Surrogate-model predictions

Crystal; Method; Remark; Work of separation [J/m²]
Cr₃Si (100)/ScPt (110) interface; ML-estimated r2SCAN+rVV10; -; 3.32
PdSb₂ (110)/K₂Pt (110) interface; ML-estimated r2SCAN+rVV10; this method failed a lab check: work of separation; 1.18
Ti₃InN (110)/NdOCl (001) interface; ML-estimated r2SCAN+rVV10; this method failed a lab check: work of separation; 1.19
MnAs (101̄0)/ZnO (112̄0) interface; ML-estimated r2SCAN+rVV10; this method failed a lab check: work of separation; 0.98
ZrGe (001)/Mo₃Si (111) interface; ML-estimated r2SCAN+rVV10; -; 3.53
DyH₂ (110)/Mo₃Ge (100) interface; ML-estimated r2SCAN+rVV10; -; 2.64
Pd₄Se (100)/DyCl₃ (021) interface; ML-estimated r2SCAN+rVV10; this method failed a lab check: work of separation; 0.65
Ti₃O (0001)/AuSn (0001) interface; ML-estimated r2SCAN+rVV10; -; 3.62